Estimated by a model fitted to DFT

cuprite (copper(I) oxide), vacancy–Zr complex (Vac_{O}–Zr_{Cu}) by surrogate HSE06 -> binding energy Eb (> 0 is attractive) for Fermi energy at the conduction band edge 0.34 eV
monoclinic hafnia, Re–Mg complex (Re_{Hf}–Mg_{Hf}) by ML-predicted HSE06 -> binding energy Eb (> 0 is attractive) for Mg_{Hf}[2-] + Re_{Hf}[2+] ⇌ (Mg_{Hf}-Re_{Hf})[0] 1.14 eV
wurtzite aluminum nitride, Cl–O complex (Cl_{i}–O_{N}) by surrogate HSE06 (remark: shallow levels aren't counted) -> donor level (0/1+) above Ev 2.14 eV
cubic indium(III) oxide, Mo–Be complex (Mo_{In}–Be_{In}) by ML-estimated HSE06 -> binding energy Eb (> 0 is attractive) for Be_{In}[1-] + Mo_{In}[2+] ⇌ (Be_{In}-Mo_{In})[1+] 1.04 eV
3C-silicon carbide, Na–Ag complex (Na_{i}–Ag_{C}) by surrogate HSE06 (remark: shallow levels aren't counted) -> double donor level (1+/2+) above Ev 0.41 eV
monoclinic gallium(III) oxide, N–K complex (N_{i}–K_{i}) by ML-predicted HSE06 -> binding energy Eb (> 0 is attractive) for Fermi energy at mid-gap 0.01 eV
monoclinic zirconium dioxide, Sn–Ag complex (Sn_{Zr}–Ag_{Zr}) by ML-estimated HSE06 -> binding energy Eb (> 0 is attractive) for Ag_{Zr}[3-] + Sn_{Zr}[2-] ⇌ (Ag_{Zr}-Sn_{Zr})[5-] -0.69 eV
theta-aluminum oxide, Zn–F complex (Zn_{Al}–F_{O}) by surrogate HSE06 (remark: shallow levels aren't counted) -> transition level (2-/0) above Ev 6.32 eV
diamond-cubic silicon, migration of the Co interstitial, 3+ charge state by ML-HSE06 -> migration barrier 1.04 eV
wurtzite GaN (P63mc), La on Ga's site next to interstitial Co by estimated HSE06 -> binding energy Eb (> 0 is attractive) for La_{Ga}[0] + Co_{i}[2+] ⇌ (La_{Ga}-Co_{i})[2+] 0.27 eV
α-quartz SiO2 (P3221), Zn on Si's site next to Zr on Si's site by ML-predicted HSE06 -> binding energy Eb (> 0 is attractive) for neutral pair from neutral constituents 1.02 eV
HZO (Pc), Ti–C complex (Ti_{Hf}–C_{Hf}), long-range-ordered alloy by ML-predicted HSE06 -> binding energy Eb (> 0 is attractive) for C_{Hf}[0] + Ti_{Hf}[1-] ⇌ (C_{Hf}-Ti_{Hf})[1-] 0.39 eV